{"formula": "Zn2PdSb3", "sg": "P-4m2", "xc": "ML-r2SCAN+rVV10", "bulk modulus [GPa]": 76}